Estimates, from a fitted model

Columns: ML-estimated maximum zone-centre phonon frequency [cm^-1]; ML-estimated enthalpy of formation ΔH_f [eV/atom]; ML-estimated Debye temperature [K]; ML-estimated thermal conductivity [W/m·K]
AuClF8 | 878 -1.00 157 1.06
trigonal RbNaPdC2 [P-3m1] | 1858 -0.04 226 2.95
N2RbMn(CIn)6 | 1146 0.26 275 4.83
Cs2NaMn(GeN)6 | 798 -0.23 316 2.53
tetragonal CuSi2O6 [P4_2/mnm] | 976 -2.26 723 16.0
Sr2As1.77P0.23S7 | 514 -1.00 247 1.14
AgAsO2 | 744 -0.96 228 1.17
Fe5F12 | 544 -2.51 413 3.72
Nb3CdSe6 | 306 -0.92 219 1.68
triclinic RbNa3GeO4 [P-1] | 781 -1.99 355 1.53
TcAg0.94Li0.06O4 | 906 -1.15 207 1.29
Ca3Y2N4 | 588 -1.42 476 3.41
AgCoPtS4 | 388 -0.38 268 2.74
CeGeSn | 206 -0.70 243 10.2
triclinic Na2CuW2O8 [P-1] | 949 -2.06 330 2.54
K2NaMnC6N6 | 2091 -0.20 252 1.89